Estimates, from a fitted model

For each compound: ML-estimated formation enthalpy [eV/atom]; ML-estimated Young modulus [GPa]
PbCo [P6/mmm], 0.14 140
InTl3Te3, -0.35 30.2
NaLi3, -0.01 7.5
AgSi4, 0.07 110
Pt10S7, -0.31 140
CS2O6, -1.10 16.4
potassium hexabromotitanate(IV), -1.70 18.9
P2O, -0.86 35.3
Tm6H4S3O8, -2.81 126
S2SiH4O10, -1.62 51
CoZn, -0.11 161
Sn0.02Hg0.98O, -0.50 40.2
V1.13Se0.63Te1.37, -0.55 47.2
Ti4Tb, -0.02 90
Sr6ErGaMo4O17, -2.80 166
Sr2Ca2Si3Sn5, -0.48 63